Task: estimate the ML-r2SCAN meta-GGA result for La2MgSi2GeO6 [P2221].
Answer: me* 1.39 m₀

Task: estimate the ML-r2SCAN meta-GGA result for NaPtIO6 [P-31c].
Answer: me* 2.41 m₀

Task: estimate the ML-r2SCAN+rVV10 result for Sn2SeO [Pmc21].
Answer: me* 0.33 m₀

Q: What does ML-r2SCAN+rVV10 give for SrCoMgTe3 [Pnma]?
A: The me* is 4.6 m₀.

Task: estimate the ML-r2SCAN+rVV10 result for Ba4WN4Cl2 [P21/m].
Answer: me* 0.89 m₀

Task: estimate the ML-r2SCAN meta-GGA result for ytterbium orthoarsenate [I41/a].
Answer: me* 36 m₀

Q: What does ML-r2SCAN+rVV10 give for C7H12As4O5 [P21]?
A: The me* is 3.7 m₀.

Task: estimate the ML-r2SCAN meta-GGA result for LiSr3As2H [Pnma].
Answer: me* 1.09 m₀

Q: What does ML-r2SCAN meta-GGA give for Y2O2(SeO4) [C2/c]?
A: The me* is 0.68 m₀.

Task: estimate the ML-r2SCAN+rVV10 result for K8Sb2S [C2/m].
Answer: me* 0.216 m₀

Task: estimate the ML-r2SCAN meta-GGA result for SrPdO3 [P6322].
Answer: me* 3.2 m₀

Q: What does ML-r2SCAN+rVV10 give for BaLaCuTe2S [Cmcm]?
A: The me* is 0.50 m₀.

Q: What does ML-r2SCAN+U+rVV10 give for cobalt dibromide [C2/m]?
A: The me* is 8.7 m₀.

Q: What does ML-r2SCAN+U give for Ca2VO(SO4)2 [P212121]?
A: The me* is 15.6 m₀.

Q: What does ML-r2SCAN+rVV10 give for BaCa3As2Se [Fmm2]?
A: The me* is 0.50 m₀.

Q: What does ML-r2SCAN meta-GGA give for Ra3Ag6Ge5Pd2S14 [C2]?
A: The me* is 0.90 m₀.

Q: What does ML-HSE06 + SOC give for Sc2HfTeO8 [I-42m]?
A: The me* is 0.81 m₀.

Q: What does ML-r2SCAN+rVV10 give for indium(II) sulfide [P63/mmc]?
A: The me* is 0.187 m₀.

Q: What does ML-r2SCAN meta-GGA give for RaV2O6 [Pnma]?
A: The me* is 6.3 m₀.

Q: What does ML-r2SCAN+rVV10 give for C5H6CdN3O2 [Fdd2]?
A: The me* is 10.3 m₀.

Q: What does ML-r2SCAN+rVV10 give for Ba2CaS3 [P-3m1]?
A: The me* is 0.46 m₀.

Q: What does ML-r2SCAN+rVV10 give for C19H18FNO [P21]?
A: The me* is 6.7 m₀.

Q: What does ML-r2SCAN+U give for SnP2PoO9 [Pnma]?
A: The me* is 1.14 m₀.

Task: estimate the ML-r2SCAN+rVV10 result for Rb2O [R-3m].
Answer: me* 0.38 m₀

Task: estimate the ML-r2SCAN meta-GGA result for ZnLa2HfO6 [P21/c].
Answer: me* 2.40 m₀

Task: estimate the ML-r2SCAN+U result for Ra3Mn8PbO20 [R3c].
Answer: me* 9.0 m₀

Task: estimate the ML-r2SCAN meta-GGA result for Ba3In2TeO9 [P-3m1].
Answer: me* 0.213 m₀

Task: estimate the ML-HSE06 with spin-orbit coupling where it matters, over all directions result for Mg4O3Te [P63/mmc].
Answer: me* 0.269 m₀

Task: estimate the ML-r2SCAN+U result for SnLaMnRuO6 [Pc].
Answer: me* 6.3 m₀

Task: estimate the ML-r2SCAN meta-GGA result for K2PbUO6 [Fm-3m].
Answer: me* 6.2 m₀

Q: What does ML-r2SCAN meta-GGA give for Sr5(AsO4)3Cl apatite?
A: The me* is 0.46 m₀.

Task: estimate the ML-r2SCAN meta-GGA result for AgScTiS4 [C2/c].
Answer: me* 0.61 m₀